The following values are all machine-learning estimates of the named functional's results, rather than calculations or measurements. Some random noise has been added.

The predicted work of adhesion (energy per area to part the interface into relaxed surfaces, leaving the impurity where the energy is lower) for the In(101)-on-rock salt-type HfC(001) interface carrying 1.00 ML of O (remark: this method has passed no lab check, and failed one on pairs that react), using ML-r2SCAN+rVV10, is about 2.2 J/m².
Our ML-HSE06 estimate of the defect binding energy (pair and separate parts all uncharged, positive means bound) for substitutional Co and the P-on-Si substitution in adjacent positions in the Si lattice is 1.9 eV.
The ML-r2SCAN segregation energy per dopant atom for an extra H atom between lattice sites located at the SiGe(001)/amorphous Al0.6Hf0.4O1.7 boundary (remark: an idealized interface; a learned potential made the glass) is about -1.06 eV.
In the ML-r2SCAN description of one N atom in place of a host Si atom located at the Si(111)/MgGa2 boundary (remark: an idealized interface), the interfacial segregation energy (energy at the preferred interface site, taking the semiconductor interior as zero) is -1.7 eV.
The ML-HSE06 defect-defect binding energy for a single C atom replacing Si paired with one Zn atom in place of a host Si atom at nearest-neighbour distance in orthorhombic Si2N2O (remark: all defects neutral) is about 1.3 eV.
The ML-HSE06 prediction for the pair binding energy (neutral charge states, negative if unbound) of a defect pair in SiGe with Zn at an interstitial site next to Na on the Si sublattice is 3.65 eV.
Question: For a pair of adjacent defects in SiO2 comprising one vanadium atom in place of a host Si atom and Fe at a site normally held by Si (remark: all defects neutral), what is the pair binding energy in ML-HSE06? Answer: 5.8 eV.
The predicted pair binding energy (energy of the isolated neutral defects minus that of the neutral pair) for the first-neighbour pair formed by Ti at an interstitial site and Fe at an interstitial site in HfO2 (Pca21), using ML-HSE06, is 1.03 eV.
The predicted relaxed work of separation (cost per unit area of detaching the film, with the impurity on the more favourable face) for a film of Ru(0001) on rock salt-type LiF(001) with 9.2 B atoms per square nanometre at the interface (remark: not checked against measurements), using ML-r2SCAN, is about 0.41 J/m2.
The ML-HSE06 complex binding energy (sum of the two neutral formation energies minus that of the neutral pair) for Li substituting for Al adjacent to a single Ru interstitial in θ-Al2O3 is 7.74 eV.
For a single As atom replacing Ge at the interface between Pd2Si and Ge(111) (remark: an idealized interface), we find the ML-r2SCAN best-site segregation energy to be -0.9 eV.
The value we adopt for the ML-r2SCAN segregation energy (negative when the best interface site is more stable than a site inside the semiconductor) of one Sb atom in place of a host Si atom at the interface between ZrGa (relaxed from COD 1522708) and Si(110) (remark: an idealized interface) is -0.79 eV.
For a system consisting of the nearest-neighbour configuration of a vacancy left by a missing Al atom and substitutional Be on the Al site in zinc-blende AlAs, the ML-HSE06 neutral-pair binding energy is 0.4 eV.
Note on a complex of the C_Zr substitutional defect and Ge substituting for Zr at nearest-neighbour separation in monoclinic ZrO2: binding energy (energy released when two neutral defects form a neutral pair) with ML-HSE06 is 0.5 eV.
Method: ML-r2SCAN; property: separation energy per unit area (after relaxation, impurity kept on the side that minimizes the energy); structure: the In(101)/Mo-ended SrMoO3(001) (cubic perovskite structure) boundary decorated with B at 0.50 monolayer coverage (remark: not checked against measurements); value: about 0.9 J/m2.
As for Cl at an interstitial site added to a vacant site bordered by three Al in substitutional positions in germanium, the attachment energy (one extra neutral interstitial joining a neutral cluster, positive if bound) with ML-HSE06 comes out at 4.06 eV.
According to ML-r2SCAN, the bulk-to-interface transfer energy (dopant energy at the best interface site minus that in the semiconductor) for substitutional Sn at an interface site in the amorphous Ga0.9Al0.1O1.5/Si(001) stack (remark: an idealized interface; a learned potential made the glass) equals 0.4 eV.
[ML-HSE06] The neutral-pair binding energy for C on the Sn sublattice in the first coordination shell of an extra Pd atom between lattice sites in rutile SnO2 is about 3.26 eV.
